Surrogate-model predictions

ML-estimated r2SCAN+rVV10 predicts that PbSe(100) (Fm-3m) covered by Fe3C(110) (Pnma) (remark: this method failed a lab check: work of separation) has a work of separation of 1.51 J/m².

ML-estimated r2SCAN+rVV10 predicts that W5Si3(100) (I4/mcm) covered by ZrC(100) (Fm-3m) has a work of separation of 3.28 J/m².

ML-estimated r2SCAN+rVV10 gives the C-ended ζ-Fe2N-structured W2C(110)/Ce(111) interface (remark: this method has passed no lab check, and failed one on pairs that react) a work of separation of 4.11 J/m².

ML-estimated r2SCAN+rVV10 predicts that Ta2Se3(10-1) (P21/m) covered by Mo(100) (Im-3m) has a work of separation of 2.12 J/m².

ML-estimated r2SCAN+rVV10 gives Fd-3m Bi2Ru2O7(111) on P63/mmc Mg(0001) a work of separation of 3.2 J/m².

ML-estimated r2SCAN+rVV10 predicts that Pd3Sn(100) (Pm-3m) covered by NiAl(110) (Pm-3m) has a work of separation of 3.67 J/m².

ML-estimated r2SCAN+rVV10 gives PtSn(10-10) (P63/mmc) covered by Tl(10-11) (P63/mmc) a work of separation of 1.33 J/m².

ML-estimated r2SCAN+rVV10 predicts that LiTa3O8(010) (C2/c) covered by BN(0001) (P63/mmc) has a work of separation of 0.33 J/m².

ML-estimated r2SCAN+rVV10 predicts that Pm-3m BaMoO3(110) on Fm-3m Pd(111) has a work of separation of 1.68 J/m².

ML-estimated r2SCAN+rVV10 gives KGa3(112) (I-4m2) covered by TbMg(100) (Pm-3m) (remark: this method failed a lab check: work of separation) a work of separation of 2.19 J/m².

ML-estimated r2SCAN+rVV10 predicts that AlF3(10-14) (R-3c) covered by NdCd(110) (Pm-3m) (remark: this method failed a lab check: work of separation) has a work of separation of 0.99 J/m².

ML-estimated r2SCAN+rVV10 gives the B-ended rhombohedral MoB2-structured MoB2(0001)/Sr(001) interface (remark: this method has passed no lab check, and failed one on pairs that react) a work of separation of 2.63 J/m².